Surrogate-model predictions

Calculations on a defect pair of Sc incorporated on the Zr sublattice and Ni incorporated on the Zr sublattice in monoclinic ZrO<sub>2</sub> with ML-estimated DFT-HSE06 (remark: shallow levels aren't counted) yield a charge-state transition level (-/2-) referenced to the VBM of 1.79 eV.